Please note that all values here are machine-learned estimates of the indicated method's results, not actual calculations or measurements. Some random noise has been added.

System: S substituting for As adjacent to Br substituting for As in GaAs; functional: ML-estimated HSE06 hybrid DFT; E_bind for neutral defects (positive if bound): about 0.0 eV.
In the ML-estimated r2SCAN meta-GGA description of an extra Au atom between lattice sites located at the Si (110)/ZrGa boundary (remark: an idealized interface), the segregation energy (minimum dopant energy over interface sites minus its energy within the semiconductor) is -2.1 eV.
Based on ML-estimated r2SCAN meta-GGA, the bulk-to-interface segregation energy for an extra vanadium atom between lattice sites where ScZn meets Si (100) (remark: an idealized interface) is estimated at -3.1 eV.
As for a zirconium interstitial defect adjacent to a palladium interstitial defect in zinc-blende Si₀.₅Ge₀.₅ (chemically ordered alloy), the binding energy (positive if they attract) (between neutral defects) with ML-estimated HSE06 hybrid DFT comes out at about 1.4 eV.
